Estimates, from a fitted model

Columns: ML-estimated energy gap [eV]; ML-estimated bulk modulus K [gigapascals]; ML-estimated thermal conductivity [W/(cm K)]; ML-estimated Debye θ [kelvin]
Rb9Sc13S24 2.8, 51, 0.0240, 323
Cs2Zr0.25Sn0.75Cl6 4.3, 10, 0.0060, 134
Cu0.7Ag0.3GaTe2 (space group I-42d) 1.2, 47, 0.0238, 212
Sb1.87Cu0.13S3 1.4, 28, 0.0114, 215
Dy0.1Gd0.9Al3B4O12 (space group R32) 7.0, 190, 0.069, 703
NiO0.78F0.22 3.8, 170, 0.147, 526
GaH11C1.2Sn2.8S2N2 2.7, 15, 0.0115, 228
Sm2Pb2O7 2.7, 160, 0.0182, 376
Sr6BClO7 5.0, 77, 0.0178, 367
CsS3YZn 3.3, 31, 0.0131, 232
Cs3Ga3Ge7S20 3.2, 25, 0.0101, 233
PrZn3Sb0.2P2.8 0.47, 71, 0.0257, 333
Sr8.007Ge2.043Bi7.949O0.11Se23.89 0.71, 41, 0.00469, 191
K3Dy2Cd2BiS8 2.2, 40, 0.0083, 234
Y4N2O2S 2.8, 110, 0.0397, 391
I0.3Br0.7 1.9, 8, 0.0072, 108
InAs0.33P0.67 1.1, 65, 0.181, 280
KGa(GeO3)2 4.9, 80, 0.0391, 449
orthorhombic KTbZnTe3 (space group Cmcm) 1.7, 23, 0.0097, 163
LaSmS0.9O2.1 4.0, 110, 0.0445, 356
ScCuS1.99Se0.01 1.9, 80, 0.0241, 349
Cs1.3Rb0.7ZrCl6 4.6, 12, 0.0061, 155
C1.3Se0.7S2O 2.8, 10, 0.0208, 189
Li2As0.01Ge0.99PbS4 2.4, 44, 0.0130, 255